At 300 K, EuGaS₆Zn₃ has an ML-estimated effective electron mass of 0.63 m₀.